Estimates, from a fitted model

Columns: ML-estimated refractive index n; ML-estimated formation enthalpy [eV/atom]
V1.92Ta0.08O3 | 2.50 -2.6
ZrSm$_{4}$S$_{4}$O$_{4}$ | 2.48 -3.1
B$_{2}$CoO$_{4}$ | 1.79 -2.3
P$_{0.12}$N$_{1.88}$ | 1.45 0.52
Li$_{10}$Br$_{4}$O$_{3}$ | 1.76 -1.9
Cs$_{0.97}$Li$_{0.03}$FeS$_{2}$O$_{8}$ | 1.70 -1.8
As$_{2}$O$_{6}$Sr | 1.78 -2.1
Ba2SeO4 (space group P21/c) | 1.81 -2.5
Cs$_{2}$CuCl$_{4}$(H$_{2}$O)$_{2}$ | 1.64 -1.4
RbRuO4 | 1.91 -1.2
Na$_{0.6}$Cs$_{1.4}$Zn$_{2}$Te$_{3}$ | 2.44 -0.9
CsAlH$_{4}$ | 1.58 -0.31
O$_{1.893}$Y$_{0.11}$Zr$_{0.89}$ | 2.20 -3.8
Tb$_{2}$SiSO$_{4}$ | 2.07 -3.4
KWOCl$_{3}$ | 1.90 -1.7
CoHBrO | 1.93 -1.0